Estimates from a network trained on simulations for possibly hypothetical materials.

YMo2Sc5 (Immm); ML-r²SCAN; energy of formation: 0.07 eV per atom
iodine in tantalum at 900 K; ML-r²SCAN; free energy of segregation to grain boundaries: -1.20 eV
YAu₂ (P6₃/mmc, hexagonal); ML-r2SCAN+rVV10; energy of formation: -0.82 eV per atom
Mo, isolated Mg impurity; ML-r²SCAN; heat of solution from its element: 0.80 eV
KTbO₂ (R-3m, rhombohedral), K-site vacancy (VK); ML-r2SCAN with HSE06 band edges (remark: further charges may be stable; 4f levels left out); transition level above valence band (0/-1): 0.88 eV
melt-quenched amorphous Si-Lu-O-N (cation ratio Si:Lu = 52:48, N/(N+O) = 0.21); ML-r2SCAN+rVV10 (remark: a learned potential made the glass); density: 5.97 g/cm³
amorphous Si70Sn18Al12 oxide; ML-r2SCAN+rVV10 (remark: a learned potential made the glass); density: 2.98 g/cm³
Tb2Y3Te6 (C2/m), neutral Te vacancy, Te-rich; ML-r²SCAN; defect formation energy: 4.08 eV